Neural-network predictions

formula, method, remark, electron barrier [eV]
I4/m Nb5Se4(100) on R-3m Sb2Te2Se(0001), ML-r2SCAN+rVV10 with HSE06 band edges, this method failed a lab check, -0.3
Immm Nb3B4(001) on Pmc21 InGaN2(100) [wurtzite (11-20)], ML-r2SCAN+rVV10 with HSE06 band edges, this method failed a lab check, -0.2
MoTe2 (001) (P2_1/m)/PrAs (100) (Fm-3m), ML-r2SCAN+rVV10 with HSE06 band edges, this method failed a lab check; 4f levels left out, 0.3
TaN (100) (Fm-3m)/Bi2TeO6 (010) (Cmce), ML-r2SCAN+rVV10 with HSE06 band edges, this method failed a lab check, 0.3